Surrogate-model predictions

monoclinic HfO2, S-on-O substitution and an interstitial Be atom on neighbouring sites | ML-estimated HSE06 | binding energy (positive if they attract) (between neutral defects) 0.45 eV
3C-SiC [F-43m], As replacing a Si atom next to substitutional B on the Si sublattice | ML-HSE06 | binding energy (positive if they attract) (Fermi level at the conduction band's bottom) 0.53 eV
bixbyite In2O3, C_O-Co_i complex | ML-estimated HSE06 | pair binding energy (C_O(+4) + Co_i(+2) → C_O–Co_i(+6)) -2.39 eV
wurtzite AlN, gallium at an aluminum site beside arsenic on the nitrogen site | ML-estimated HSE06 | binding energy of the pair in charge state +1 0.19 eV
α-quartz SiO2, nearest-neighbour pair of an interstitial H atom and the V_Si defect | ML-HSE06 | binding energy (positive if they attract) (Fermi level at the valence band's top) 1.47 eV
zinc-blende SiGe, nearest-neighbour configuration of a vacancy on the Ge sublattice and In substituting for Ge, an ordered alloy | estimated HSE06 | binding energy associated with In_Ge(-1) + v_Ge(-2) → In_Ge–v_Ge(-3) 0.12 eV
zinc-blende GaAs [F-43m], substitutional C on the Ga sublattice paired with a P atom occupying a Ga site | ML-predicted HSE06 | energy gain upon C_Ga(+1) + P_Ga(+1) → C_Ga–P_Ga(+2) 0.16 eV
bulk 2H-MoS2, I on S's site next to interstitial Cl | ML-predicted HSE06 | pair binding energy (I_S(+1) + Cl_i(-1) → I_S–Cl_i(0)) 0.5 eV
β-Si3N4 [P63/m], nearest-neighbor pair of a Te_N substitution and hafnium replacing a silicon atom | surrogate HSE06 | binding energy (positive if they attract) (Hf_Si(0) + Te_N(+1) → Hf_Si–Te_N(+1)) 0.3 eV
alpha-SnO, Mo at a site normally held by Sn paired with Na at an interstitial site at nearest-neighbour distance | ML-predicted HSE06 | defect-pair binding energy for Mo_Sn(0) + Na_i(+1) → Mo_Sn–Na_i(+1) 0.14 eV
wurtzite ZnO, substitutional C on the Zn site paired with Ag on the Zn sublattice at nearest-neighbour distance | surrogate HSE06 | pair binding energy at total charge +1 1.51 eV
α-Al2O3 [R-3c], complex of Be on the Al sublattice and Cl on the O sublattice at nearest-neighbour separation | estimated HSE06 | binding energy of the neutral pair 8.47 eV